Surrogate-model predictions

## orthorhombic RuB2(100) deposited on orthorhombic BiF3(010)
estimated r2SCAN+rVV10 results
remark: this method failed a lab check: work of separation
ideal work of separation: 1.1 J/m2

## P-3m1 MgAl2C2(0001) on R-3m KLaO2(0001)
estimated r2SCAN+rVV10 results
ideal work of separation: 0.2 J/m2

## β-Mo2N(101) deposited on cubic TbHg(110)
estimated r2SCAN+rVV10 results
ideal work of separation: 3.4 J/m2

## orthorhombic Pb3O4(100) deposited on orthorhombic Ag2BaSnS4(001)
estimated r2SCAN+rVV10 results
ideal work of separation: 0.4 J/m2

## tetragonal BiOI(001) deposited on rhombohedral CaCN2(01-12)
estimated r2SCAN+rVV10 results
ideal work of separation: 0.3 J/m2

## tetragonal Zr2Si(101) deposited on hexagonal Ta3AlC2(0001)
estimated r2SCAN+rVV10 results
ideal work of separation: 4 J/m2

## monoclinic NbSe3(001) deposited on cubic Ta3Al2C(110)
estimated r2SCAN+rVV10 results
ideal work of separation: 2.3 J/m2

## Im-3m Mo(110) on Fm-3m Cs2TeBr6(111)
estimated r2SCAN+rVV10 results
remark: this method failed a lab check: work of separation
ideal work of separation: 1.3 J/m2